Estimates for ideal, clean interfaces

| Compound | Method | Remark | Work of separation [J/m²] |
|---|---|---|---|
| Pnma Co2Si(101) on P63/mmc YSF(0001) | ML-r2SCAN+rVV10 | this method failed a lab check: work of separation | 0.94 |
| P-62m TaN (10-11)/Fm-3m HfB12 (110) junction | ML-r2SCAN+rVV10 | - | 3.92 |
| P4/nmm ZrSiSe(001) on P42/mnm MgTa2O6(101) | ML-r2SCAN+rVV10 | this method failed a lab check: work of separation | 0.34 |
| Fd-3m ZnAl2S4(110) on P21/c As2S3(010) | ML-r2SCAN+rVV10 | - | 0.26 |
| Fd-3m LuIr2 (100)/I-4 Cu2ZnSnS4 (001) junction | ML-r2SCAN+rVV10 | this method failed a lab check: work of separation | 3.3 |
| Pm-3m ZrRh3(110) on P4/mmm FePt(001) | ML-r2SCAN+rVV10 | - | 4.72 |
| Fm-3m HoS (100)/I4/mmm TiH2 (101) junction | ML-r2SCAN+rVV10 | - | 1.25 |
| Pm-3m HfRu(110) on P42/mnm TiO2(110) | ML-r2SCAN+rVV10 | this method failed a lab check: work of separation | 2.7 |
| Ta(110) on NiGe(011) (MnP structure) | ML-r2SCAN+rVV10 | this method has passed no lab check, and failed one on pairs that react | 3.68 |
| Fm-3m PmPo (100)/I4/mcm Zr2Ni (110) junction | ML-r2SCAN+rVV10 | - | 2.12 |
| Fd-3m Gd2Sn2O7 (110)/Cmcm Ca3VN3 (100) junction | ML-r2SCAN+rVV10 | - | 1.51 |
| P6_3/mmc Ti (10-10)/P-1 HfZrO4 (110) [baddeleyite (110)] junction | ML-r2SCAN+rVV10 | this method failed a lab check: work of separation | 2.77 |
| P6_3/mmc WSe2 (0001)/Fm-3m GeTe (111) junction | ML-r2SCAN+rVV10 | - | 0.29 |
| P6_3/mmc CrSb (0001)/Pm-3m NbO (100) junction | ML-r2SCAN+rVV10 | - | 2.81 |
| F-43m GaP(110) on I4/mmm Na4OI2(001) | ML-r2SCAN+rVV10 | - | 0.22 |
| Fm-3m Pt (100)/Fm-3m LaH2 (111) junction | ML-r2SCAN+rVV10 | - | 4.07 |
| P6/mmm HfB2 (0001)/R-3m KLaO2 (10-14) junction | ML-r2SCAN+rVV10 | this method failed a lab check: work of separation | 0.95 |
| Pmc2_1 InGaN2 (010) [wurtzite (10-10)]/R-3 La4Ti3O12 (0001) junction | ML-r2SCAN+rVV10 | - | 1.35 |
| Cmcm NbB (010)/I4/mmm Ba2ZrO4 (001) junction | ML-r2SCAN+rVV10 | this method failed a lab check: work of separation | 1.06 |
| 4H SiC (10-10)/Pmc2_1 ScAlN2 (100) [wurtzite (11-20)] junction | ML-r2SCAN+rVV10 | - | 2.85 |
| P6_3/mmc V2GaC (0001)/Fm-3m Cs2PbCl6 (100) junction | ML-r2SCAN+rVV10 | this method failed a lab check: work of separation | 0.77 |
| Cmcm TiSi2(021) on Ibam Ba2ZnSb2(110) | ML-r2SCAN+rVV10 | this method failed a lab check: work of separation | 0.9 |
| Fm-3m SnF3 (100)/Fm-3m CaTe (100) junction | ML-r2SCAN+rVV10 | - | 0.62 |
| R-3m Cs2O (0001)/I4/mmm Bi2O2Se (101) junction | ML-r2SCAN+rVV10 | - | 0.37 |